Machine-learning estimates, not calculations

| crystal | space group | system | theory | remark | result |
|---|---|---|---|---|---|
| A-type lanthanum oxide | - | pair made of a Sb atom occupying a La lattice site and a W atom occupying a La lattice site | surrogate HSE06 | shallow levels aren't counted | transition level ε(4+/5+) measured from the VBM 2.55 eV |
| cubic boron arsenide | - | pair made of a P atom occupying a B lattice site and interstitial Li | estimated HSE06 | - | E_bind (positive if bound) for P_B• + Li_i• ⇌ (P_B-Li_i)•• -0.37 eV |
| 2H-tungsten diselenide | - | pair made of an I atom occupying a Se lattice site and a Zn atom occupying a W lattice site | ML-HSE06 | shallow levels aren't counted | transition level ε(3−/2−) measured from the VBM 1.17 eV |
| aluminum nitride | - | interstitial P diffusion, charge state +1 | ML-HSE06 | - | migration barrier 1.27 eV |
| α-quartz SiO2 | P3221 | Lu on Si's site next to interstitial F | ML-HSE06 | - | E_bind (positive if bound) for Lu_Si′ + F_i′ ⇌ (Lu_Si-F_i)′′ -0.22 eV |
| cubic scandium oxide | - | pair made of a S atom occupying an O lattice site and a vacant O site | estimated HSE06 | - | E_bind (positive if bound) for S_O× + Vac_O× ⇌ (S_O-Vac_O)× 0.24 eV |
| gallium nitride | - | pair made of interstitial F and a N interstitial | ML-predicted HSE06 | - | E_bind (positive if bound) for neutral defects 2.4 eV |
| cubic indium oxide | - | pair made of an Al atom occupying an In lattice site and an Y atom occupying an In lattice site | ML-estimated HSE06 | - | E_bind (positive if bound) for neutral defects 0.05 eV |
| β-gallium oxide | C2/m | pair made of a K atom occupying a Ga lattice site and interstitial Cr | estimated HSE06 | shallow levels aren't counted | transition level ε(0/+) measured from the VBM 1.99 eV |
| ferroelectric orthorhombic hafnium oxide | - | pair made of a P atom occupying a Hf lattice site and a vacant O site | surrogate HSE06 | - | E_bind (positive if bound) for P_Hf′ + Vac_O× ⇌ (P_Hf-Vac_O)′ 1.12 eV |
| 4H-silicon carbide | - | pair made of Si on the C site and a vacant Si site | ML-predicted HSE06 | shallow levels aren't counted | transition level ε(+/2+) measured from the VBM 0.34 eV |
| 2H-molybdenum disulfide | P6_3/mmc | pair made of a Ca atom occupying a Mo lattice site and interstitial Li | ML-HSE06 | - | E_bind (positive if bound) for Ca_Mo′′ + Li_i• ⇌ (Ca_Mo-Li_i)′ 0.94 eV |
| monoclinic zirconia | - | pair made of a Ge atom occupying a Zr lattice site and a Te atom occupying an O lattice site | surrogate HSE06 | - | E_bind (positive if bound) for EF at the CBM 0.86 eV |
| zincblende Si0.5Ge0.5 | - | pair made of a B atom occupying a Si lattice site and interstitial C, alloy with ordered site occupancy | surrogate HSE06 | - | E_bind (positive if bound) for B_Si′ + C_i× ⇌ (B_Si-C_i)′ 0.77 eV |
| magnesium oxide | - | pair made of a B atom occupying a Mg lattice site and a Hf atom occupying a Mg lattice site | surrogate HSE06 | shallow levels aren't counted | transition level ε(2+/3+) measured from the VBM 4.77 eV |
| yttrium oxyfluoride | R-3m | interstitial La diffusion, rhombohedral, charge state +3 | surrogate r²SCAN | - | migration barrier 2.64 eV |
| zinc oxide | - | pair made of interstitial H and interstitial Li | ML-estimated HSE06 | - | E_bind (positive if bound) for EF at the CBM -0.32 eV |
| silicon | - | pair made of a Pd substitutional and interstitial C | ML-predicted HSE06 | - | E_bind (positive if bound) for Pd_Si× + C_i× ⇌ (Pd_Si-C_i)× 1.6 eV |
| lanthanum aluminate | R-3c | interstitial vanadium diffusion, rhombohedral, charge state +2 | surrogate r²SCAN | - | migration barrier 2.02 eV |
| hexagonal boron nitride | - | pair made of B on the N site and a Ta atom occupying a B lattice site | ML-HSE06 | - | E_bind (positive if bound) for neutral defects 3.55 eV |
| strontium titanate | I4/mcm | interstitial Ni diffusion, tetragonal, charge state 0 | surrogate HSE06 | - | migration barrier 1.3 eV |
| gallium phosphide | - | Vac_Ga-mediated Be_Ga diffusion, charge state -4 | surrogate HSE06 | - | migration barrier 2.09 eV |
| alumina | C2/m | interstitial Hf diffusion, θ-phase, charge state +1 | ML-r²SCAN | - | migration barrier 0.89 eV |
| Si2N2O | Cmc21 | Y on Si's site next to Zn on Si's site | estimated HSE06 | shallow levels aren't counted | transition level ε(3−/2−) measured from the VBM 3.27 eV |
| rutile TiO2 | P42/mnm | F on O's site next to S on O's site | surrogate HSE06 | - | E_bind (positive if bound) for F_O• + S_O•••••• ⇌ (F_O-S_O)••••••• -0.04 eV |
| tetragonal tin monoxide | - | pair made of a Be atom occupying a Sn lattice site and interstitial N | ML-HSE06 | - | E_bind (positive if bound) for Be_Sn′ + N_i• ⇌ (Be_Sn-N_i)× 1.31 eV |
| 2H-tungsten disulfide | P6_3/mmc | pair made of a Se atom occupying a S lattice site and interstitial H | surrogate HSE06 | - | E_bind (positive if bound) for Se_S× + H_i• ⇌ (Se_S-H_i)• 0.12 eV |
| titanium carbide | Fm-3m | Vac_Ti-mediated Re_Ti diffusion, rock-salt | surrogate r²SCAN | - | migration barrier 4.71 eV |
| rhodium | - | Vac_Rh-mediated O_Rh diffusion | estimated r²SCAN | - | migration barrier 1.28 eV |
| gallium antimonide | - | pair made of a Be atom occupying a Ga lattice site and interstitial F | surrogate HSE06 | - | E_bind (positive if bound) for neutral defects 0.67 eV |
| beta-silicon nitride | - | pair made of a P atom occupying a Si lattice site and a Zr atom occupying a Si lattice site | ML-predicted HSE06 | shallow levels aren't counted | transition level ε(−/+) measured down from the CBM 2.13 eV |
| cuprite cuprous oxide | - | pair made of an Ag atom occupying a Cu lattice site and a Mg atom occupying a Cu lattice site | ML-HSE06 | - | E_bind (positive if bound) for neutral defects 0.2 eV |